Estimates for ideal, clean interfaces

compound & functional & remark & work of separation W$_{sep}$ [J m-2] \\
\hline
palladium (111)–yttrium tantalate ($\bar{1}$11) (M′-fergusonite structure) interface & ML-predicted r2SCAN+rVV10 & this method failed a lab check: a work of adhesion's change between two substrates & 1.12 \\
Pnma Ni3B(010) on Pm-3m HoMg(100) & ML-predicted r2SCAN+rVV10 & - & 3.96 \\
R-3 Pd20Te7(11-20) on P6222 NbSi2(10-10) & ML-predicted r2SCAN+rVV10 & - & 3.21 \\
trinickel silicide (110) [Pm$\bar{3}$m]/scandium monoselenide (100) [Fm$\bar{3}$m] interface & ML-predicted r2SCAN+rVV10 & - & 2.52 \\